Surrogate-model predictions

Compound & Method & Remark & Interfacial work of separation [J/m^2] \\
\hline
Sc(0001)/fluorite-type CoSi2(110) interface & ML-r2SCAN+rVV10 & this method has passed no lab check, and failed one on pairs that react & 4.26 \\
P4132 Nb3Al2C(100) on Fm-3m CaO(100) & ML-r2SCAN+rVV10 & this method failed a lab check: work of separation & 1.41 \\
Pm-3m PrMg(100) on P21/c Ca3WO6(10-1) & ML-r2SCAN+rVV10 & this method failed a lab check: work of separation & 1.83 \\
Fm-3m Ag(111) on Pm-3n Nb3Ge(110) & ML-r2SCAN+rVV10 & - & 2.67 \\
Ce(111)/orthorhombic perovskite-type YAlO3(001) interface & ML-r2SCAN+rVV10 & this method failed a lab check: a work of adhesion's change between two substrates & 1.88 \\
C2/m TaSb2(10-1) on Pbcn Mo2C(010) & ML-r2SCAN+rVV10 & - & 2.36 \\
P21/m TaSe3(10-2) on P6/mmm NdGa2(0001) & ML-r2SCAN+rVV10 & - & 1.99 \\
I4/mmm In(001) on I41/amd ThCl4(001) & ML-r2SCAN+rVV10 & this method failed a lab check: work of separation & 0.27 \\
Fm-3m Co2FeAl(110) on Pm-3m YPd3(100) & ML-r2SCAN+rVV10 & - & 3.62 \\
I41/amd Mo2N(101) on P6/mmm YCo5(11-21) & ML-r2SCAN+rVV10 & - & 4.46 \\
P63/mmc Re(0001) on I4/mmm TiAl3(101) & ML-r2SCAN+rVV10 & - & 4.26 \\
Re(0001)/anti-rutile-type Ti2N(111) interface & ML-r2SCAN+rVV10 & this method has passed no lab check, and failed one on pairs that react & 3.95 \\
P6/mmm ScB2(0001) on P63/mmc YSF(0001) & ML-r2SCAN+rVV10 & this method failed a lab check: work of separation & 1.42 \\
I4/mmm ZrH2(112) on Pm-3m Ni3Si(110) & ML-r2SCAN+rVV10 & - & 4.21 \\
Pnma PtSi(100) on P63/m Ba4Ta2O9(0001) & ML-r2SCAN+rVV10 & this method failed a lab check: work of separation & 0.68 \\
Cmcm ZrGe2(021) on F-43m CuI(110) & ML-r2SCAN+rVV10 & this method failed a lab check: work of separation & 0.82 \\
I4/mmm Gd2BiO2(101) on P-3m1 HfTe2(0001) & ML-r2SCAN+rVV10 & - & 0.65 \\
Fm-3m NdTe(100) on P63/mmc Hf(10-10) & ML-r2SCAN+rVV10 & - & 1.82 \\
F-43m InSb(100) on Fm-3m ScN(100) & ML-r2SCAN+rVV10 & - & 0.79 \\
Fm-3m Au(111) on P6422 TaSi2(0001) & ML-r2SCAN+rVV10 & - & 2.72 \\
P-43m Cu3TaS4(100) on P63mc ZnO(11-20) & ML-r2SCAN+rVV10 & - & 1.11 \\
P4/mmm BaNb4O6(100) on P63/mmc Hf2S(0001) & ML-r2SCAN+rVV10 & - & 3.47 \\
Pm-3m ScPt3(100) on Pm-3n Mo3Ge(100) & ML-r2SCAN+rVV10 & - & 4.09 \\
Rh(111)/Ti-terminated 211 MAX-type Ti2AlC(0001) interface & ML-r2SCAN+rVV10 & this method has passed no lab check, and failed one on pairs that react & 6.13 \\